LaSi on BeTe(110) was studied in ML-r2SCAN meta-GGA, where its interface energy equals -0.92 J/m². Sc5Sn3 on In2AsP(001) was studied in ML-r2SCAN meta-GGA, where its interface energy equals -0.93 J/m².